formula, space group, system, method, remark, result
Cu3Ni4O12Sb2, #15, (11-1) surface plane, ML-r²SCAN+U, -, IP 5.59 eV
IrMgRuV, #216, -, ML-r²SCAN, -, shear modulus μ 121 GPa
CaCu5Ga7, Imm2, -, ML-r²SCAN, -, unscreened plasma frequency 5.37 eV
NaCl(001) covered by K(110), -, -, ML-r²SCAN+rVV10 with HSE06 band edges, -, E_c − E_F at the interface 0.93 eV
rock-salt CdO(100)/hexagonal WN(0001) stack, -, -, ML-r²SCAN+rVV10, this method failed a lab check, separation work 3.27 J m⁻²
"melt-quenched amorphous Si–C–O–H (13 at.% Si, 70 at.% C, 7 at.% O and 10 at.% H, ρ = 2.649 g/cm³)", -, -, ML-r²SCAN+rVV10, a learned potential made the glass, E_form 0.14 eV atom⁻¹
amorphous HfSiO4/crystalline NbVC2 interface, -, -, ML-r²SCAN, a learned potential made the glass; this method failed a lab check, gate electrode EWF 4.56 eV
Mg3CrRu2, I-4m2, -, ML-r²SCAN, -, formation enthalpy 0.05 eV atom⁻¹
"interface between IrGa and Si(100), with interfacial Mg", -, -, ML-r²SCAN, -, energy per unit interface area -0.10 J m⁻²
amorphous In96Hf4 oxide, -, -, ML-r²SCAN+rVV10, a learned potential made the glass, Young modulus 111 GPa
BiCuNiSe3, #19, -, ML-r²SCAN+rVV10, -, mean linear CTE at 300 K 11.4 ×10⁻⁶ K⁻¹
Rb3Hf2Nb3Ag4O15, P-1, -, ML-r²SCAN, without LO-TO splitting, ω_max(Γ) 854 cm-1
interface between TiCu2Al and InAlP2(001), -, -, ML-r²SCAN, -, energy per unit interface area 0.58 J m⁻²
"amorphous ZrO2/crystalline TaPtN2 interface, interfacial oxygen 4.5 nm⁻²", -, -, ML-r²SCAN, a learned potential made the glass; this method failed a lab check, gate electrode EWF 4.77 eV
melt-quenched amorphous titanium niobium oxide (Nb/(Ti+Nb) = 0.15), -, -, ML-r²SCAN+rVV10, a learned potential made the glass, dens. 4.07 g/cm3
Al0.5Ga0.5As0.625Sb0.375/In0.5Al0.5As0.75P0.25 heterojunction on InP(001), -, -, ML-HSE06+SOC, this method failed a lab check, valence band discontinuity ΔE_v (positive if higher in Al0.5Ga0.5As0.625Sb0.375) 0.48 eV